{"compound": "β-Al0.5Ga1.5O3/β-AlIn0.5Ga0.5O3 heterostructure, pseudomorphic on β-Ga2O3(−201)", "method": "an ML model of a dielectric-dependent hybrid with spin–orbit coupling", "remark": "this method failed a lab check", "hole barrier from the first layer into the second [eV]": -0.26}
{"compound": "PbTiO3/K0.5Ag0.5TaO3 heterostructure, pseudomorphic on KTa0.75Nb0.25O3(001)", "method": "an ML model of a dielectric-dependent hybrid with spin–orbit coupling", "remark": "this method failed a lab check", "hole barrier from the first layer into the second [eV]": 0.91}
{"compound": "LaScO3/BiSc0.25In0.75O3 heterostructure, pseudomorphic on BiSc0.25In0.75O3(001)", "method": "an ML model of a dielectric-dependent hybrid with spin–orbit coupling", "remark": "this method failed a lab check", "hole barrier from the first layer into the second [eV]": -0.77}
{"compound": "Y0.5Bi0.5Ga0.25Lu0.75O3/LaAl0.75Sc0.25O3 heterostructure, pseudomorphic on K0.5Na0.5NbO3(001)", "method": "an ML model of a dielectric-dependent hybrid with spin–orbit coupling", "remark": "this method failed a lab check", "hole barrier from the first layer into the second [eV]": 1.10}
{"compound": "β-Al0.75In0.25GaO3/β-Al1.5Ga0.5O3 heterostructure, pseudomorphic on β-AlIn0.25Ga0.75O3(001)", "method": "an ML model of a dielectric-dependent hybrid with spin–orbit coupling", "remark": "this method failed a lab check", "hole barrier from the first layer into the second [eV]": 0.27}
{"compound": "KTaO3/SrZrO3 heterostructure, pseudomorphic on SrTiO3(001)", "method": "an ML model of a dielectric-dependent hybrid with spin–orbit coupling", "remark": "this method failed a lab check", "hole barrier from the first layer into the second [eV]": 0.14}
{"compound": "β-Al1.25In0.25Ga0.5O3/β-Al0.75Ga1.25O3 on β-Ga2O3(001)", "method": "an ML model of a dielectric-dependent hybrid with spin–orbit coupling", "remark": "this method failed a lab check", "hole barrier from the first layer into the second [eV]": -0.16}
{"compound": "β-Al0.25Ga1.75O3/β-Al0.75In0.5Ga0.75O3 on β-Al1.25Ga0.75O3(−201)", "method": "an ML model of a dielectric-dependent hybrid with spin–orbit coupling", "remark": "this method failed a lab check", "hole barrier from the first layer into the second [eV]": -0.39}
{"compound": "SrZr0.75Sn0.25O3/KTa0.5Nb0.5O3 heterostructure, pseudomorphic on Ba0.5Pb0.5HfO3(001)", "method": "an ML model of a dielectric-dependent hybrid with spin–orbit coupling", "remark": "this method failed a lab check", "hole barrier from the first layer into the second [eV]": -0.69}
{"compound": "β-Al0.75Ga1.25O3/β-Al0.25In0.25Ga1.5O3 heterostructure, pseudomorphic on β-AlIn0.5Ga0.5O3(010)", "method": "an ML model of a dielectric-dependent hybrid with spin–orbit coupling", "remark": "this method failed a lab check", "hole barrier from the first layer into the second [eV]": 0.02}
{"compound": "Ba0.5Pb0.5ZrO3/NaTaO3 heterostructure, pseudomorphic on Ba0.5Pb0.5Hf0.75Ge0.25O3(001)", "method": "an ML model of a dielectric-dependent hybrid with spin–orbit coupling", "remark": "this method failed a lab check", "hole barrier from the first layer into the second [eV]": 0.52}
{"compound": "KNbO3/Ba0.5Sr0.5HfO3 heterostructure, pseudomorphic on PbZr0.75Sn0.25O3(001)", "method": "an ML model of a dielectric-dependent hybrid with spin–orbit coupling", "remark": "this method failed a lab check", "hole barrier from the first layer into the second [eV]": 0.69}
{"compound": "PbSnO3/PbHf0.25Sn0.75O3 on BaHf0.5Ge0.5O3(001)", "method": "an ML model of a dielectric-dependent hybrid with spin–orbit coupling", "remark": "this method failed a lab check", "hole barrier from the first layer into the second [eV]": -0.06}
{"compound": "β-Al0.5Ga1.5O3/β-AlSc0.25Lu0.75O3 heterostructure, pseudomorphic on β-Al0.75Ga1.25O3(−201)", "method": "an ML model of a dielectric-dependent hybrid with spin–orbit coupling", "remark": "this method failed a lab check", "hole barrier from the first layer into the second [eV]": -0.26}
{"compound": "Sr0.5Ca0.5TiO3/BaSnO3 heterostructure, pseudomorphic on SrTiO3(001)", "method": "an ML model of a dielectric-dependent hybrid with spin–orbit coupling", "remark": "this method failed a lab check", "hole barrier from the first layer into the second [eV]": 0.84}
{"compound": "PbHfO3/NaNbO3 heterostructure, pseudomorphic on SrTiO3(001)", "method": "an ML model of a dielectric-dependent hybrid with spin–orbit coupling", "remark": "this method failed a lab check", "hole barrier from the first layer into the second [eV]": 1.00}
{"compound": "Ba0.5Ca0.5SnO3/Ca0.5Pb0.5Sn0.5Ti0.5O3 heterostructure, pseudomorphic on KTaO3(001)", "method": "an ML model of a dielectric-dependent hybrid with spin–orbit coupling", "remark": "this method failed a lab check", "hole barrier from the first layer into the second [eV]": -1.79}
{"compound": "PbHfO3/BaSnO3 heterostructure, pseudomorphic on Ba0.5Ca0.5SnO3(001)", "method": "an ML model of a dielectric-dependent hybrid with spin–orbit coupling", "remark": "this method failed a lab check", "hole barrier from the first layer into the second [eV]": 1.36}
{"compound": "BaHf0.75Ge0.25O3/PbZrO3 heterostructure, pseudomorphic on BiScO3(001)", "method": "an ML model of a dielectric-dependent hybrid with spin–orbit coupling", "remark": "this method failed a lab check", "hole barrier from the first layer into the second [eV]": -1.20}
{"compound": "Y0.5Bi0.5Sc0.5In0.5O3/AgTaO3 heterostructure, pseudomorphic on PbHfO3(001)", "method": "an ML model of a dielectric-dependent hybrid with spin–orbit coupling", "remark": "this method failed a lab check", "hole barrier from the first layer into the second [eV]": 0.11}
{"compound": "PbZr0.25Sn0.75O3/PbSnO3 heterostructure, pseudomorphic on BiInO3(001)", "method": "an ML model of a dielectric-dependent hybrid with spin–orbit coupling", "remark": "this method failed a lab check", "hole barrier from the first layer into the second [eV]": 0.05}
{"compound": "β-Ga2O3/β-AlGaO3 heterostructure, pseudomorphic on β-Al1.25Ga0.75O3(001)", "method": "an ML model of a dielectric-dependent hybrid with spin–orbit coupling", "remark": "this method failed a lab check", "hole barrier from the first layer into the second [eV]": 0.11}
{"compound": "PbSnO3/LaScO3 heterostructure, pseudomorphic on SmScO3(001)", "method": "an ML model of a dielectric-dependent hybrid with spin–orbit coupling", "remark": "this method failed a lab check", "hole barrier from the first layer into the second [eV]": 0.55}
{"compound": "PbHfO3/YSc0.5Lu0.5O3 on SrZr0.5Hf0.5O3(001)", "method": "an ML model of a dielectric-dependent hybrid with spin–orbit coupling", "remark": "this method failed a lab check", "hole barrier from the first layer into the second [eV]": 0.44}
{"compound": "CaHfO3/NaNbO3 on AgNbO3(001)", "method": "an ML model of a dielectric-dependent hybrid with spin–orbit coupling", "remark": "this method failed a lab check", "hole barrier from the first layer into the second [eV]": -0.27}
{"compound": "YScO3/CaSnO3 on SrZr0.25Hf0.75O3(001)", "method": "an ML model of a dielectric-dependent hybrid with spin–orbit coupling", "remark": "this method failed a lab check", "hole barrier from the first layer into the second [eV]": 0.83}
{"compound": "K0.5Na0.5Ta0.5Nb0.5O3/PbZr0.5Sn0.5O3 heterostructure, pseudomorphic on La0.5Bi0.5ScO3(001)", "method": "an ML model of a dielectric-dependent hybrid with spin–orbit coupling", "remark": "this method failed a lab check", "hole barrier from the first layer into the second [eV]": -0.60}
{"compound": "LaScO3/LaAl0.75Sc0.25O3 heterostructure, pseudomorphic on AgTaO3(001)", "method": "an ML model of a dielectric-dependent hybrid with spin–orbit coupling", "remark": "this method failed a lab check", "hole barrier from the first layer into the second [eV]": 0.02}
{"compound": "β-Al0.75Ga1.25O3/β-Al0.5In0.5GaO3 heterostructure, pseudomorphic on β-Al1.25In0.5Ga0.25O3(010)", "method": "an ML model of a dielectric-dependent hybrid with spin–orbit coupling", "remark": "this method failed a lab check", "hole barrier from the first layer into the second [eV]": -0.17}
{"compound": "β-Al0.75Ga1.25O3/β-Al0.75In0.25GaO3 heterostructure, pseudomorphic on β-Ga2O3(010)", "method": "an ML model of a dielectric-dependent hybrid with spin–orbit coupling", "remark": "this method failed a lab check", "hole barrier from the first layer into the second [eV]": 0.00}
{"compound": "PbTi0.25Ge0.75O3/NaSbO3 heterostructure, pseudomorphic on BaSnO3(001)", "method": "an ML model of a dielectric-dependent hybrid with spin–orbit coupling", "remark": "this method failed a lab check", "hole barrier from the first layer into the second [eV]": 1.21}
{"compound": "KTaO3/PbZrO3 heterostructure, pseudomorphic on SrTiO3(001)", "method": "an ML model of a dielectric-dependent hybrid with spin–orbit coupling", "remark": "this method failed a lab check", "hole barrier from the first layer into the second [eV]": -1.13}